Surrogate-model predictions for known or invented materials

We ran ML-r²SCAN on the (0 0 1) surface plane of Tl9AlTi3O12 [P2_1, No. 4] and found that its VBM depth below vacuum is 5.06 eV.

We ran ML-r²SCAN+rVV10 on the (0 0 1) surface plane of Tl2ZnCl4 [Pnma, No. 62] and found that its VBM depth below vacuum is 6.80 eV.

We ran ML-r²SCAN on the (0 1 0) surface plane of Na2Ba4Mo2O11 [Amm2, No. 38] and found that its VBM depth below vacuum is 4.23 eV.

When the (1 1 1) surface plane of Rb4BiPa3O12 [Im-3m, No. 229] is calculated with ML-r²SCAN, the VBM depth below vacuum is 4.68 eV.

When the (1 0 2) surface plane of CdBe3Se4 [I-42m, No. 121] is calculated with ML-r²SCAN+rVV10, the VBM depth below vacuum is 6.19 eV.

When the (1 0 0) surface plane of Cd2GeTe4 [I-4, No. 82] is calculated with ML-r²SCAN+rVV10, the VBM depth below vacuum is 5.22 eV.

When the (01-12) surface plane of FeCN2 [R-3m, No. 166] is calculated with ML-r²SCAN, the VBM depth below vacuum is 4.33 eV.

When the (100) surface of TaSbO4 [I-4] is calculated with ML-r²SCAN, the VBM depth below vacuum is 7.19 eV.

We ran ML-r²SCAN+rVV10 on the (2 0 1) surface plane of Be2Si2As3P [C2, No. 5] and found that its VBM depth below vacuum is 5.40 eV.

We ran ML-r²SCAN on the (001) surface of Cs3IrF6 [C2/m] and found that its VBM depth below vacuum is 3.25 eV.

We ran ML-r²SCAN+rVV10 on the (10-10) surface of Al3O3N [R-3m] and found that its VBM depth below vacuum is 6.12 eV.

We ran ML-r²SCAN on the (0 0 1) surface plane of Ba2CaInAgO7 [P1, No. 1] and found that its VBM depth below vacuum is 4.14 eV.